Task: estimate the ML-DFT (r2SCAN) result for RhCo₃I₂ (space group P6₄22).
Answer: ρλ 50.7 ×10⁻¹⁶ Ω m²

Task: estimate the ML-DFT (r2SCAN) result for Ta₅Nb₄Co (space group P4/mmm).
Answer: resistivity–mean free path product along the worst axis 17.1 ×10⁻¹⁶ Ω m²

Q: What does ML-r2SCAN+rVV10 give for CdFeGeBi2 (space group R3m)?
A: The modulus of elasticity in tension is 43.1 GPa.

Q: What does ML-r2SCAN with HSE06 band edges give for fluorine at the oxygen position (F_O) in lanthanum scandium oxide (space group Pnma) (optimal growth conditions for forming the defect) (remark: further charges may be stable)?
A: The defect formation energy at the valence band maximum (q = 0) is 1.32 eV.